# A fitted model's guesses for materials that may not exist (not calculations)

Formula; Symmetry; System; Functional; Remark; Result
MoOs on amorphous HfO2 with 4.5 O/nm² between them; -; -; ML-r2SCAN; a learned potential made the glass; work of adhesion W_ad for rigid separation 3.01 J m⁻²
gallium in platinum at 450 K; -; -; ML-r2SCAN; -; Gibbs energy of GB segregation -0.12 eV
FeAuTe4; P2/c, #13; (102) slab; ML-r²SCAN+rVV10; -; work function φ 4.98 eV
barium hexaselenohypodiphosphate (Ba2P2Se6); P2_1/c, #14; -; ML-r2SCAN; -; r2SCAN high-frequency relative permittivity 5.51
NaCl(100)/ZrSiO4(100) stack; -; -; ML-r²SCAN+rVV10; this method failed a lab check; work of separation per unit area 0.55 J m⁻²
Zr3Rh gate on amorphous SiO2; -; -; ML-r2SCAN; "a learned potential made the glass; this method failed a lab check"; WF_eff 3.61 eV
1L SnSe contacted by W(110); -; -; ML-r²SCAN+rVV10; -; work of adhesion W_adh for rigid separation 3.78 J m⁻²
Cu2ZrIn; Fm-3m; Cu migration by the interstitial mechanism, path: the easiest; ML-r²SCAN on a learned potential's paths; -; activation energy for migration 0.09 eV
Ti6Ga2Co2B7C3; P6_3/mmc, #194; (11-20) slab; ML-RPBE; -; RPBE adsorption energy of N -1.41 eV
Fr2WSe4; Pnma, #62; (010) slab; ML-r²SCAN+rVV10; -; surface energy σ 0.21 J m⁻²
Na9Hf7W2Au7O28; I4/mcm, #140; -; ML-r2SCAN; -; bulk modulus 112 GPa
MgAu contact to ZnO(000-1); -; -; ML-r2SCAN; -; energy per unit interface area -1.80 J m⁻²
AuCo on amorphous HfSiO4; -; -; ML-r2SCAN; a learned potential made the glass; work of adhesion W_ad for rigid separation 0.33 J m⁻²
two-layer Cl2Te2S slab; -; -; ML-r²SCAN+rVV10; this method failed a lab check; separation energy per unit area 0.266 J m⁻²
Cu(100) on a TeO3(10-11) substrate; -; -; ML-r²SCAN+rVV10 with HSE06 band edges; this method failed a lab check; n-SBH -0.16 eV
interface of BiGaO3 with Ba0.5Sr0.5TiO3, strained to LaSc0.25In0.75O3 (001); -; -; an ML model of a dielectric-dependent hybrid + SOC; this method failed a lab check; valence band offset ΔE_v (positive if lower in Ba0.5Sr0.5TiO3) 0.42 eV